{"compound": "amorphous Ti69La31 oxynitride with 15% N", "method": "ML-HSE06 hybrid DFT", "remark": "a learned potential made the glass", "predicted gap with tail states [eV]": 3.54}
{"compound": "amorphous Sb16Se84", "method": "ML-r²SCAN+D3", "remark": "a learned potential made the glass", "predicted gap without tail states [eV]": 1.17}
{"compound": "amorphous 91.3SiO2–8.7Sc2O3 (mol%)", "method": "ML-HSE06 hybrid DFT", "remark": "a learned potential made the glass", "predicted gap with tail states [eV]": 5.86}
{"compound": "amorphous Ge9Sb6Te75Se10", "method": "ML-r²SCAN+D3", "remark": "a learned potential made the glass", "predicted gap without tail states [eV]": 0.94}
{"compound": "amorphous As28Ge12Se60", "method": "ML-r²SCAN+D3", "remark": "a learned potential made the glass", "predicted gap without tail states [eV]": 1.76}
{"compound": "amorphous Ga43As6Se34Te17", "method": "ML-HSE06 hybrid DFT", "remark": "a learned potential made the glass", "predicted gap without tail states [eV]": 2.14}
{"compound": "amorphous 79.5SiO2–10.8Al2O3–9.6Sc2O3 (mol%)", "method": "ML-HSE06 hybrid DFT", "remark": "a learned potential made the glass", "predicted gap with tail states [eV]": 5.71}
{"compound": "amorphous Si0.55Al0.45O0.887N0.592", "method": "ML-r2SCAN meta-GGA", "remark": "a learned potential made the glass", "predicted gap with tail states [eV]": 3.46}
{"compound": "amorphous Ge13Si10Te42Sb35", "method": "ML-r²SCAN+D3", "remark": "a learned potential made the glass", "predicted gap without tail states [eV]": 1.03}
{"compound": "amorphous 86.8SiO2–5.8Y2O3–7.4MgO (mol%)", "method": "ML-HSE06 hybrid DFT", "remark": "a learned potential made the glass", "predicted gap with tail states [eV]": 5.91}
{"compound": "amorphous Si87Al9La4 oxynitride with 28% N", "method": "ML-HSE06 hybrid DFT", "remark": "a learned potential made the glass", "predicted gap with tail states [eV]": 4.65}
{"compound": "amorphous Al56Si19Sc14Ti11 oxide", "method": "ML-r2SCAN meta-GGA", "remark": "a learned potential made the glass", "predicted gap with tail states [eV]": 3.31}
{"compound": "amorphous Al0.68Si0.32O1.207N0.302", "method": "ML-HSE06 hybrid DFT", "remark": "a learned potential made the glass", "predicted gap with tail states [eV]": 4.44}
{"compound": "amorphous Ge12Se88", "method": "ML-HSE06 hybrid DFT", "remark": "a learned potential made the glass", "predicted gap without tail states [eV]": 2.31}
{"compound": "amorphous 47.1Al2O3–27.9TiO2–13.2MgO–11.8SiO2 (mol%)", "method": "ML-HSE06 hybrid DFT", "remark": "a learned potential made the glass", "predicted gap with tail states [eV]": 4.50}
{"compound": "amorphous 86SiO2–7.5Ta2O5–6.5MgO (mol%)", "method": "ML-HSE06 hybrid DFT", "remark": "a learned potential made the glass", "predicted gap with tail states [eV]": 5.11}